Approximate values: calculated results with some random noise added.

With the approximate DFT (r2SCAN) functional, the segregation free energy at grain boundaries (ΔF_seg) for Ta solute in Cu at 500 K works out to about -0.5 eV.
[approximate DFT (r2SCAN)] The segregation free energy at grain boundaries (ΔF_seg) for Zr solute in Ni at 900 K is about -1.07 eV.
For a system consisting of Mg solute in Rh at 600 K, the approximate DFT (r2SCAN) segregation free energy at grain boundaries (ΔF_seg) is -0.41 eV.
The segregation free energy at grain boundaries (ΔF_seg) obtained with approximate DFT (r2SCAN) for Hg solute in Pd at 450 K is about -0.18 eV.
For Ti solute in Ru at 650 K, approximate DFT (r2SCAN) gives the segregation free energy at grain boundaries (ΔF_seg) as -0.3 eV.
The entry for Nb solute in Al at 500 K records the approximate DFT (r2SCAN) segregation free energy at grain boundaries (ΔF_seg) as -0.30 eV.
The segregation free energy at grain boundaries (ΔF_seg) that approximate DFT (r2SCAN) assigns to Ba solute in Ru at 850 K is about -1.21 eV.
